Wherever a method is named below, the value is a machine-learned estimate of what it would give, not a calculation or measurement. Some random noise has been added.

If you need the best-site segregation energy (interface minus semiconductor interior) for the N_i defect at the boundary between Si(110) and a film of Sc3RuC4 (remark: an idealized interface), surrogate r2SCAN gives -3.2 eV.
Surrogate r2SCAN predicts the best-site segregation energy for the Au/Si(110) heterointerface hosting the Cl_i defect (remark: an idealized interface) to be about -2.2 eV.
For the Nb3Rh/SiGe(110) interface with substitutional In on the Si site (remark: an idealized interface), the bulk-to-interface transfer energy (dopant energy at the best interface site minus that in the semiconductor) at the surrogate r2SCAN level of theory is -1.5 eV.
Going by surrogate r2SCAN, the dopant segregation energy (positive if the dopant prefers the semiconductor interior to every interface site) for Be on a host lattice site at the interface of Si(111) with an overlayer of ReSi (relaxed from COD 4124670) (remark: an idealized interface) should be about -1.80 eV.
Going by surrogate r2SCAN, the interfacial segregation energy for Fe at an interstitial site at an interface site in the TaPd3/Ge(001) stack (remark: an idealized interface) should be about -1.5 eV.
Modelling an interface between amorphous Dy0.9Si0.1O1.55 and SiGe(001) containing interstitial B (remark: an idealized interface; a learned potential made the glass) with surrogate r2SCAN, one finds that the best-site segregation energy is -7.7 eV.
For the Be_Si substitutional defect at the interface that SiGe(110) forms with Ru2Si (remark: an idealized interface), the surrogate r2SCAN segregation energy (dopant energy at the best interface site minus that inside the semiconductor) is about -1.6 eV.
Within the surrogate r2SCAN approximation, the dopant segregation energy (positive if the dopant prefers the semiconductor interior to every interface site) for the B_i defect at the interface between ZrPt3 and SiGe(001) (remark: an idealized interface) takes the value -2.5 eV.
Method: surrogate r2SCAN; property: interface segregation energy (lowest-energy interface site minus semiconductor bulk site); structure: an extra Cr atom between lattice sites at the interface between ZrAg and Si(001) (remark: an idealized interface); value: about -3.04 eV.
Note on an interstitial Pt atom at the Si(001) face beneath a layer of Hf2Cu (relaxed from COD 1524980) (remark: an idealized interface): best-site segregation energy with surrogate r2SCAN is -3.2 eV.
For the LaGe/Si(001) interface with substitutional Mg on the Si site (remark: an idealized interface), we find the surrogate r2SCAN dopant segregation energy (positive if the dopant prefers the semiconductor interior to every interface site) to be -2.1 eV.
The table lists the surrogate r2SCAN energy of segregation (dopant at the optimal interface site minus dopant in the semiconductor) for Sn on a host lattice site at the boundary between Si(001) and a film of LaZn4 (relaxed from COD 2018489) (remark: an idealized interface) as -0.9 eV.
